tantalum (Ta) (Im-3m), single yttrium impurity atom by ML-DFT (r2SCAN) => ΔH_sol (elemental solute reference) 2.10 eV
Zr3BN (Cmcm) by ML-DFT (r2SCAN) => B0 172 GPa
GeSbSe glass (atomic ratio Ge:Sb:Se = 25:6:69) by ML-r²SCAN+rVV10 (remark: a learned potential made the glass) => formation energy E_f -0.17 eV per atom
Pm-3m NbIr3(100) on I4/mmm La2O2Te(103) by ML-r²SCAN+rVV10 with HSE06 band edges (remark: this method failed a lab check) => n-type Schottky barrier height 1.31 eV
BiSiTe3 (P-31m), Bi migration by the vacancy mechanism, charge: 2, path: the easiest by ML-HSE06 on a learned potential's paths => diffusion barrier 1.29 eV
TiN(001) on Ta2O5(100) (B-type pentoxide structure) by ML-r²SCAN+rVV10 (remark: this method failed a lab check) => work of separation 1.09 J m-2
SiO2/HfO2 (amorphous, oxide dipole layer with B/Li = 75/25) by ML-DFT (r2SCAN) (remark: a learned potential made the glass; this method failed a lab check; the HfO2 is largely crystalline) => Vth shift -0.582 V
Zn4OSe2S (I-42m) by ML-hybrid DFT (HSE06) => electronic contribution to the dielectric constant 5.61
Sc5Al6Ga3Au (P4mm) by ML-DFT (r2SCAN) => B0 92 GPa
GaP/Al0.75Ga0.25P on GaAs0.5P0.5(001) by ML-HSE06 + SOC (remark: this method failed a lab check) => electron barrier from the first layer into the second layer -0.31 eV
Sr3Ga3SbSi2O14 (P321) by ML-DFT (r2SCAN) => modulus of rigidity 48.6 GPa
KNaWMo2O10 (P212121), (010) surface, from the bulk band edges by ML-hybrid DFT (HSE06) => ionisation energy 8.05 eV
copper (Cu), single manganese impurity atom by ML-DFT (r2SCAN) => ΔH_sol (elemental solute reference) 0.16 eV
aluminum nitride (AlN) (P6_3mc), Mg_Al by ML-DD-RSH-CAM (remark: further charges may be stable) => (0/−) acceptor level above the valence band 1.44 eV
Ti (P63/mmc), dilute Ag solute by ML-DFT (r2SCAN) => ΔH_sol (elemental solute reference) 0.43 eV
Ba(110) on Sc-ended ScB2(11−21) (aluminium diboride structure) by ML-r²SCAN+rVV10 (remark: this method failed a lab check) => work of separation 1.23 J m-2